{"compound": "SnS2 monolayer/Ta(111) interface", "method": "ML-r2SCAN+rVV10 with HSE06 band edges", "remark": "this method failed a lab check", "Schottky barrier Φn [eV]": 0.77}
{"compound": "monolayer SnS on CoSi2(111)", "method": "ML-r2SCAN+rVV10 with HSE06 band edges", "remark": "this method failed a lab check", "Schottky barrier Φn [eV]": 1.32}
{"compound": "MoSSe monolayer (S side down)/RuAl(110) interface", "method": "ML-r2SCAN+rVV10 with HSE06 band edges", "remark": "this method failed a lab check", "Schottky barrier Φn [eV]": 0.67}
{"compound": "SnSe2 monolayer/Hf(0001) interface", "method": "ML-r2SCAN+rVV10 with HSE06 band edges", "remark": "this method failed a lab check", "Schottky barrier Φn [eV]": 0.60}
{"compound": "monolayer GaSe on Nb2CS2", "method": "ML-r2SCAN+rVV10 with HSE06 band edges", "remark": "this method failed a lab check", "Schottky barrier Φn [eV]": 2.23}
{"compound": "monolayer BiOBr on Al(110)", "method": "ML-r2SCAN+rVV10 with HSE06 band edges", "remark": "this method failed a lab check", "Schottky barrier Φn [eV]": -0.51}
{"compound": "PtSe2 monolayer/Pd(100) interface", "method": "ML-r2SCAN+rVV10 with HSE06 band edges", "remark": "this method failed a lab check", "Schottky barrier Φn [eV]": 1.12}
{"compound": "PtTe2 monolayer/IrO2(110) interface", "method": "ML-r2SCAN+rVV10 with HSE06 band edges", "remark": "this method failed a lab check", "Schottky barrier Φn [eV]": 0.81}
{"compound": "ZrSe2 monolayer/ZrC(100) interface", "method": "ML-r2SCAN+rVV10 with HSE06 band edges", "remark": "this method failed a lab check", "Schottky barrier Φn [eV]": 0.20}
{"compound": "antimonene monolayer/Ag(111) interface", "method": "ML-r2SCAN+rVV10 with HSE06 band edges", "remark": "this method failed a lab check", "Schottky barrier Φn [eV]": 0.59}
{"compound": "MoSe2 monolayer/Bi(01-12) interface", "method": "ML-r2SCAN+rVV10 with HSE06 band edges", "remark": "this method failed a lab check", "Schottky barrier Φn [eV]": 0.55}
{"compound": "SnSe2 monolayer/TaS2 interface", "method": "ML-r2SCAN+rVV10 with HSE06 band edges", "remark": "this method failed a lab check", "Schottky barrier Φn [eV]": 0.92}
{"compound": "ZrS2 monolayer/RhTe2 interface", "method": "ML-r2SCAN+rVV10 with HSE06 band edges", "remark": "this method failed a lab check", "Schottky barrier Φn [eV]": 0.31}
{"compound": "MoSe2 monolayer/ZrSiS interface", "method": "ML-r2SCAN+rVV10 with HSE06 band edges", "remark": "this method failed a lab check", "Schottky barrier Φn [eV]": 1.06}
{"compound": "monolayer SnO on 1T-TaS2", "method": "ML-r2SCAN+rVV10 with HSE06 band edges", "remark": "this method failed a lab check", "Schottky barrier Φn [eV]": 2.80}
{"compound": "monolayer MoSSe (S side down) on Mo(111)", "method": "ML-r2SCAN+rVV10 with HSE06 band edges", "remark": "this method failed a lab check", "Schottky barrier Φn [eV]": 0.70}
{"compound": "InSe monolayer/Ti3C2Cl2 interface", "method": "ML-r2SCAN+rVV10 with HSE06 band edges", "remark": "this method failed a lab check", "Schottky barrier Φn [eV]": 0.56}
{"compound": "SnSe monolayer/NbSe2 interface", "method": "ML-r2SCAN+rVV10 with HSE06 band edges", "remark": "this method failed a lab check", "Schottky barrier Φn [eV]": 1.55}
{"compound": "InSe monolayer/NiSi2(111) interface", "method": "ML-r2SCAN+rVV10 with HSE06 band edges", "remark": "this method failed a lab check", "Schottky barrier Φn [eV]": 0.48}
{"compound": "monolayer α-In2Se3 (octahedral In down) on NbC(100)", "method": "ML-r2SCAN+rVV10 with HSE06 band edges", "remark": "this method failed a lab check", "Schottky barrier Φn [eV]": -0.53}
{"compound": "HfS2 monolayer/Rh(110) interface", "method": "ML-r2SCAN+rVV10 with HSE06 band edges", "remark": "this method failed a lab check", "Schottky barrier Φn [eV]": 0.57}
{"compound": "BiOCl monolayer/Cu(100) interface", "method": "ML-r2SCAN+rVV10 with HSE06 band edges", "remark": "this method failed a lab check", "Schottky barrier Φn [eV]": -0.37}
{"compound": "InSe monolayer/Tl(0001) interface", "method": "ML-r2SCAN+rVV10 with HSE06 band edges", "remark": "this method failed a lab check", "Schottky barrier Φn [eV]": 0.04}
{"compound": "WS2 monolayer/As(0001) interface", "method": "ML-r2SCAN+rVV10 with HSE06 band edges", "remark": "this method failed a lab check", "Schottky barrier Φn [eV]": 0.55}
{"compound": "ZrNCl monolayer/AuIn2(111) interface", "method": "ML-r2SCAN+rVV10 with HSE06 band edges", "remark": "this method failed a lab check", "Schottky barrier Φn [eV]": 0.16}
{"compound": "monolayer SnSe on CoSi2(111)", "method": "ML-r2SCAN+rVV10 with HSE06 band edges", "remark": "this method failed a lab check", "Schottky barrier Φn [eV]": 1.02}
{"compound": "monolayer WSe2 on Mo(111)", "method": "ML-r2SCAN+rVV10 with HSE06 band edges", "remark": "this method failed a lab check", "Schottky barrier Φn [eV]": 0.68}
{"compound": "PtS2 monolayer/Ir(110) interface", "method": "ML-r2SCAN+rVV10 with HSE06 band edges", "remark": "this method failed a lab check", "Schottky barrier Φn [eV]": 1.27}
{"compound": "MoTe2 monolayer/Ti(10-11) interface", "method": "ML-r2SCAN+rVV10 with HSE06 band edges", "remark": "this method failed a lab check", "Schottky barrier Φn [eV]": 0.67}
{"compound": "WSe2 monolayer/Cu(111) interface", "method": "ML-r2SCAN+rVV10 with HSE06 band edges", "remark": "this method failed a lab check", "Schottky barrier Φn [eV]": 0.65}
{"compound": "α-In2Se3 monolayer (tetrahedral In down)/WSi2(110) interface", "method": "ML-r2SCAN+rVV10 with HSE06 band edges", "remark": "this method failed a lab check", "Schottky barrier Φn [eV]": 0.15}
{"compound": "monolayer BiOI on Ag(100)", "method": "ML-r2SCAN+rVV10 with HSE06 band edges", "remark": "this method failed a lab check", "Schottky barrier Φn [eV]": -0.57}